| crystal | symmetry | method | remark | result |
|---|---|---|---|---|
| tungsten disilicide (001) (I4/mmm) on top of Sr3P4 (010) (Fdd2) | - | ML-r2SCAN+rVV10 | this method failed a lab check | ideal work of separation (W_sep) 1.38 J/m2 |
| C13H4O2S5 | P-1, no. 2 | ML-r2SCAN+rVV10 | - | predicted band gap 1.07 eV |